Properties predicted by machine learning for real and hypothetical materials

ML-r2SCAN+rVV10 with HSE06 band edges run on Pnma BaCu2Se2(100) on Cc Cu2GeSe3(010) finished: valence band offset of the film with respect to the substrate = -0.18 eV
ML-r2SCAN+rVV10 with HSE06 band edges run on Al4CO4(110) [Cmc21]/HfS2(0001) [P-3m1] interface finished: valence band offset of the film with respect to the substrate = -0.31 eV
ML-r2SCAN+rVV10 with HSE06 band edges run on CrSi2(10-10) [P6222]/CsS(101) [Immm] interface finished: valence band offset of the film with respect to the substrate = 1.50 eV
ML-r2SCAN+rVV10 with HSE06 band edges run on CaS(100) [Fm-3m]/Cu2ZnSiTe4(001) [I-42m] interface finished: valence band offset of the film with respect to the substrate = -1.63 eV
ML-r2SCAN+rVV10 with HSE06 band edges run on KZnF3(100) [Pm-3m]/Ba4As2O(001) [I4/mmm] interface finished: valence band offset of the film with respect to the substrate = -4.74 eV
ML-r2SCAN+rVV10 with HSE06 band edges run on P41212 SiO2(101) on Pnnm OsSb2(010) finished: valence band offset of the film with respect to the substrate = -3.50 eV
ML-r2SCAN+rVV10 with HSE06 band edges run on MgO(100) [Fm-3m]/Si2N2O(100) [Cmc21] interface, coincidence cell 3 finished: valence band offset of the film with respect to the substrate = 1.60 eV
ML-r2SCAN+rVV10 with HSE06 band edges run on NaYS2(0001) [R-3m]/Li2PdO2(011) [Immm] interface finished: valence band offset of the film with respect to the substrate = -0.18 eV
ML-r2SCAN+rVV10 with HSE06 band edges run on HgCdTe2(001) [P-4m2] [zincblende (100)]/Ba3TiS5(001) [I4/mcm] interface finished: valence band offset of the film with respect to the substrate = 0.23 eV
ML-r2SCAN+rVV10 with HSE06 band edges run on Y3Al5O12(110) [Ia-3d]/SrTiO3(100) [Pm-3m] interface finished: valence band offset of the film with respect to the substrate = -0.61 eV
ML-r2SCAN+rVV10 with HSE06 band edges run on Y3TaO7(110) [C2221]/Mg3Sb2(10-11) [P-3m1] interface finished: valence band offset of the film with respect to the substrate = -3.93 eV
ML-r2SCAN+rVV10 with HSE06 band edges run on P42/mnm ZnF2(101) on P4/nmm PbClF(001) finished: valence band offset of the film with respect to the substrate = -1.47 eV